Estimates for ideal, clean interfaces

Q: What does estimated r2SCAN+rVV10 give for Bi(0001) on Ta-ended Ta2N(10−11) (ε-Fe2N structure) (remark: this method has passed no lab check, and failed one on pairs that react)?
A: The work of separation is 2.57 J/m².

Q: What does estimated r2SCAN+rVV10 give for Ti(0001) on top of YTaO4(010) (remark: this method failed a lab check: work of separation)?
A: The work of separation is 2.4 J/m².

Q: What does estimated r2SCAN+rVV10 give for R-3m MgAl2Se4(0001) on Pm-3m PbTiO3(100)?
A: The work of separation is 0.34 J/m².

Task: estimate the estimated r2SCAN+rVV10 result for Ta(100) on top of HfS2(0001) (remark: this method failed a lab check: work of separation).
Answer: work of separation 2.11 J/m²

Q: What does estimated r2SCAN+rVV10 give for Li2AgSb(110) on top of CsS(101)?
A: The work of separation is 0.54 J/m².

Q: What does estimated r2SCAN+rVV10 give for WN(0001) on top of ThOSe(001) (remark: this method failed a lab check: work of separation)?
A: The work of separation is 1.64 J/m².

Task: estimate the estimated r2SCAN+rVV10 result for Mo(100) on top of LiF(100) (remark: this method failed a lab check: work of separation).
Answer: work of separation 0.65 J/m²

Task: estimate the estimated r2SCAN+rVV10 result for CdSnAs2(110) on top of LaLuO3(100).
Answer: work of separation 1.17 J/m²

Q: What does estimated r2SCAN+rVV10 give for hexagonal GaN(10-10) on top of KCl(100)?
A: The work of separation is 0.42 J/m².

Task: estimate the estimated r2SCAN+rVV10 result for ZrTe3(10-1) on top of NiAs(10-11).
Answer: work of separation 1.32 J/m²

Task: estimate the estimated r2SCAN+rVV10 result for ScSb(100) on top of Ni3B(010).
Answer: work of separation 2.83 J/m²

Task: estimate the estimated r2SCAN+rVV10 result for MoP(10-11) on top of MnTe(0001) (remark: this method failed a lab check: work of separation).
Answer: work of separation 1.45 J/m²

Task: estimate the estimated r2SCAN+rVV10 result for Ti(0001) on top of FeGa3(111) (remark: this method failed a lab check: work of separation).
Answer: work of separation 3.77 J/m²

Q: What does estimated r2SCAN+rVV10 give for Im-3m Mo(100) on Cmcm CaTi2O4(021)?
A: The work of separation is 3.83 J/m².

Task: estimate the estimated r2SCAN+rVV10 result for trigonal SiO2(01-11) on top of PbS(110).
Answer: work of separation 0.59 J/m²

Q: What does estimated r2SCAN+rVV10 give for HfIr3(100) on top of Pb(100)?
A: The work of separation is 3.01 J/m².